Learned estimates of DFT results for materials that may not exist (not first-principles results):

crystal	space group	case	theory	result
LuOsH5	Cmcm	-	ML-r2SCAN	static relative permittivity 17.7
TeAs2	I-4m2	(110) facet	ML-r²SCAN+rVV10	WF 4.67 eV